Neither calculated nor measured, every value below is a machine-learned model's estimate of what the named method would find. Some random noise has been added.

For B at a site normally held by Si at the junction of Gd (hcp) and Si (001) (remark: an idealized interface), the best-site segregation energy expected from ML-r2SCAN is -1.2 eV.
Density functional theory with ML-r2SCAN puts the segregation energy for Sb substituting for Ge at the boundary between Ge (110) and a film of Na (remark: an idealized interface) at -1.88 eV.
Our ML-r2SCAN estimate of the segregation energy (minimum dopant energy over interface sites minus its energy within the semiconductor) for the PdSi (MnP type)/Si (110) heterointerface hosting a single Li interstitial (remark: an idealized interface) is about -0.62 eV.
For a single Al interstitial at the Er/Si (111) interface (remark: an idealized interface), the interfacial segregation energy (energy at the preferred interface site, taking the semiconductor interior as zero) expected from ML-r2SCAN is -3.48 eV.
For a system consisting of Au at an interstitial site at the buried interface of Lu₀.₈Nb₀.₂O₁.₇-covered Ge (001) (remark: an idealized interface; a learned potential made the glass), the ML-r2SCAN interface segregation energy (lowest-energy interface site minus semiconductor bulk site) is -1.3 eV.
For reference, the ML-r2SCAN segregation energy for a single Ni interstitial at the buried interface of NiSi-covered Ge (111) (remark: an idealized interface) is -1.8 eV.
